Machine-learning estimates, not calculations

| Compound | System | Functional | Remark | Result |
|---|---|---|---|---|
| c-In2O3 | substitutional S on the O site and the N_O substitutional defect side by side | estimated HSE06 | shallow levels aren't counted | E(+1/-1) − E_VBM 2.43 eV |
| litharge-type SnO | nearest-neighbour configuration of the Ta-on-Sn substitution and the Al_Sn substitutional defect | estimated HSE06 | shallow levels aren't counted | transition level for +2/+1 relative to the VBM 0.05 eV |